Neural-network predictions for materials that may not exist

- MgCuP (space group Pnma), Mg vacancy (V_Mg) diffusion, ion charge: 3, path: the easiest: ML-r²SCAN+rVV10 on a learned potential's paths migration barrier 0.88 eV